Machine-learning estimates, not calculations

According to surrogate HSE06, a Se_O-B_Si pair in quartz (silicon(IV) oxide) in P3_221 has a binding energy (positive if they attract) (Fermi level at the conduction band's bottom) of 0.63 eV.